Surrogate-model predictions

crystal & theory & work of separation [J m-2] \\
\hline
Hf2Ge (211) on MgAu (110) & ML-estimated r²SCAN+rVV10 & 2.5 \\
HfB12 (100) on A15 W (100) & ML-estimated r²SCAN+rVV10 & 7.7 \\
PtGe2 (110) on TiSi2 (001) [Fddd] & ML-estimated r²SCAN+rVV10 & 2.1 \\
Fd-3m YRh2(111) on P6/mmm ScB2(0001) & ML-estimated r²SCAN+rVV10 & 5.7 \\